Surrogate-model predictions

We ran estimated HSE06 on the Ga_Sr-H_i complex in tetragonal SrTiO3 (space group I4/mcm) (remark: shallow levels aren't counted) and found that its position of the +2/0 level above the VBM is 3.1 eV.
When a Cl interstitial next to a Fe interstitial in cubic BN is calculated with ML-estimated HSE06 (remark: shallow levels aren't counted), the ε(+3/+2) above the valence band maximum is 0.66 eV.
We ran surrogate HSE06 on the Mn_Ga-Fe_i complex in wurtzite GaN (space group P63mc) (remark: shallow levels aren't counted) and found that its transition level above valence band (+1/0) is 1.36 eV.
When Cu on W's site next to S on Se's site in bulk 2H-WSe2 is calculated with ML-HSE06, the binding energy in the neutral charge state is 0.24 eV.
When one Ba atom in place of a host Al atom and a single C atom replacing O on neighbouring sites in alpha-Al2O3 (space group R-3c) is calculated with surrogate HSE06, the binding energy (Fermi level at the valence band's top) is 2.88 eV.
When Zn on Al's site next to interstitial Cl in wurtzite AlN is calculated with estimated HSE06 (remark: shallow levels aren't counted), the E(-1/-2) − E_VBM is 3.87 eV.
When the Cl-on-S substitution as a nearest neighbour of Sn on the W sublattice in bulk 2H-WS2 is calculated with ML-HSE06, the Fermi-level-dependent binding energy at mid-gap is 1.45 eV.
When Mg occupying one B site with the As monovacancy as its nearest neighbour in cubic BAs is calculated with ML-estimated HSE06, the E_B (neutral) is 3.13 eV.
We ran ML-HSE06 on an interstitial Zn atom in the first coordination shell of the La-on-Zn substitution in zincite (ZnO) (remark: shallow levels aren't counted) and found that its thermodynamic +3/+1 level above the valence band is 2.25 eV.
When the nearest-neighbour configuration of Re substituting for Mo and Zn at a site normally held by Mo in 2H-MoS2 (space group P63/mmc) is calculated with ML-predicted HSE06, the pair binding energy at total charge 0 is 0.61 eV.
When an extra, interstitial oxygen atom beside titanium at an indium site in zinc-blende InP is calculated with estimated HSE06 (remark: shallow levels aren't counted), the charge transition level (+1/0) below the conduction band minimum is 0.25 eV.
When a single Mo atom replacing La paired with Ca occupying one Al site at nearest-neighbour distance in rhombohedral perovskite LaAlO3 is calculated with ML-HSE06, the binding energy (positive if they attract) (Ca_Al(+1) + Mo_La(+3) → Ca_Al–Mo_La(+4)) is 0.11 eV.